Estimates, from a fitted model

# ML-estimated average volume per atom [Å³]; ML-estimated thermal conductivity [W/(m K)]; ML-estimated bulk modulus [GPa]
K₄NCl | 30.1 1.35 18.7
ScH₁₁Cl₂O₆ | 10.69 1.62 22.6
NaGdP₄O₁₂ | 12.72 2.59 67
P2₁/c Ca₂Mn(OH)₆ | 9.15 2.44 51
Er₂Zn₃Ge₆ | 19.11 12.4 82
P2₁ Ca₃Co₂Br₀.₈Cl₁.₂O₅ | 15.30 2.39 73
Li2SrSi | 22.6 2.24 33.3
La4Al2O9 | 15.75 3.60 112
NaCd₂Ag₂H₅C₄O₁₄ | 11.07 1.05 54
Ba₃CuRhO₆ | 15.59 1.50 100
Nd₃AlC | 25.5 2.10 66
Er6RuSb2 | 25.8 2.88 69
C2/c CaTa2O3(VO4)2 | 14.06 2.67 88
K₃EuC₃O₉ | 14.32 2.68 42.9
CeIr | 22.0 12.7 109
Mn3Ag3S17As2 | 21.4 1.11 33.7
Mg₂Ni₃Ag₂P₆O₂₁ | 11.15 2.58 107
K₃Hg₂ | 43.3 7.9 9.2
P6̄2c Rb₃Gd₃Ge₂O₁₃ | 16.15 2.03 77
LiBiSCl₂O₄ | 17.11 0.97 32.8
Ge₄Se₆.₃Te₂.₇ | 28.6 1.36 19.9
KNb(SiO3)3 | 14.20 2.38 64
Ba₄V₂(S₂O₇)₃ | 14.52 1.73 43.8
R-3m Li8Sn3 | 18.16 27.4 28.8